Estimates, from a fitted model

# ML-estimated atomic volume [Å³]; ML-estimated melting temperature [kelvins]; ML-estimated polycrystalline bulk modulus [GPa]; ML-estimated formation enthalpy [eV atom⁻¹]; ML-estimated Debye θ [kelvins]
Rb₄S₁₂W₃Zn 27.4, 960, 17.2, -0.96, 171
RbLi7Si8 19.62, 930, 32.2, -0.18, 417
C₄H₆ClO₆Pr 11.08, 670, 27.7, -1.23, 318
tetragonal Ba₂CdGe₁.₂Si₀.₈O₇ (P4̄2₁m) 15.77, 1700, 89, -2.67, 351
Hf₂CdH₈S₂I₂N₄ 16.45, 880, 23.1, -0.74, 200
tetragonal MnH₄Pb₂(BrO₂)₂ (P4mm) 15.66, 740, 29.9, -1.20, 194
SrTi(BO₃)₂ 11.12, 1600, 105, -3.06, 539
Sr4NiSb2SeO12 13.00, 1700, 130, -2.32, 410